# ML estimates for possibly hypothetical materials

With ML-r²SCAN, we obtain for POSe (C2/m, No. 12) a phonon free energy at 200 K of 41 meV atom⁻¹.
With ML-r2SCAN+rVV10, we obtain for NbTi3S8 (R-3m) a phonon free energy at 200 K of 28 meV atom⁻¹.
Calculations on MgMnVP₂O₈H₂ (P1̄, No. 2) with ML-r2SCAN+U yield a phonon free energy at 200 K of 107 meV atom⁻¹.
Calculations on Rh2CuZn (Fm-3m) with ML-r²SCAN yield a phonon free energy at 200 K of 9 meV atom⁻¹.
With ML-r²SCAN, we obtain for Ba₂ZnB₂O₆ (R3̄m, No. 166) a phonon free energy at 200 K of 68 meV atom⁻¹.
Calculations on SrAsF5 (P-1) with ML-r²SCAN yield a phonon free energy at 200 K of 27 meV atom⁻¹.
With ML-r²SCAN, we obtain for YW6Se8 (R-3) a phonon free energy at 200 K of 6 meV atom⁻¹.
With ML-r2SCAN+rVV10, we obtain for NaGaTe2 (Pna21) a phonon free energy at 200 K of -14 meV atom⁻¹.
With ML-r2SCAN+rVV10, we obtain for Na2O (R-3m) a phonon free energy at 200 K of 32 meV atom⁻¹.
With ML-r2SCAN+rVV10, we obtain for GaZnIO₆ (P312, No. 149) a phonon free energy at 200 K of 64 meV atom⁻¹.
With ML-r2SCAN+rVV10, we obtain for Ga₂SbSe₄ (P4/nnc, No. 126) a phonon free energy at 200 K of -3 meV atom⁻¹.
With ML-r2SCAN+U, we obtain for Co₂Nd₂SrSi₃O₁₂ (P2₁, No. 4) a phonon free energy at 200 K of 66 meV atom⁻¹.
With ML-r2SCAN+rVV10, we obtain for Ni₄ErP₂ (P4₂/mnm, No. 136) a phonon free energy at 200 K of 24 meV atom⁻¹.
With ML-r²SCAN, we obtain for Hg₂AgSbC₃Se₃S₂ (P4/nmm, No. 129) a phonon free energy at 200 K of 17 meV atom⁻¹.
Calculations on Sr₃Zn₄Si₃O₁₂S (P4̄3n, No. 218) with ML-r²SCAN yield a phonon free energy at 200 K of 59 meV atom⁻¹.
With ML-r²SCAN, we obtain for ZrFe₂Ge₂O₇ (C2/c, No. 15) a phonon free energy at 200 K of 50 meV atom⁻¹.
With ML-r²SCAN, we obtain for CuGe₂ (I4/mcm, No. 140) a phonon free energy at 200 K of -5 meV atom⁻¹.
With ML-r²SCAN, we obtain for AlFe₂CuSe₄ (I4̄2m, No. 121) a phonon free energy at 200 K of 6 meV atom⁻¹.
Calculations on ZrCuHgSeS₂ (Cmcm, No. 63) with ML-r²SCAN yield a phonon free energy at 200 K of -1 meV atom⁻¹.
With ML-r2SCAN+rVV10, we obtain for PtTe₂Br₆ (P1̄, No. 2) a phonon free energy at 200 K of -22 meV atom⁻¹.
Calculations on MnTl₃F₇ (Cm, No. 8) with ML-r2SCAN+U yield a phonon free energy at 200 K of 4 meV atom⁻¹.
With ML-r²SCAN, we obtain for Au₃Ga₃Mg₂Sr (P6̄m2, No. 187) a phonon free energy at 200 K of -9 meV atom⁻¹.
Calculations on Zn₂Sr₂OSe₂F₂ (I4/mmm, No. 139) with ML-r²SCAN yield a phonon free energy at 200 K of 11 meV atom⁻¹.
Calculations on NiCu₂ZnTe₂SeS (P3m1, No. 156) with ML-r²SCAN yield a phonon free energy at 200 K of -2 meV atom⁻¹.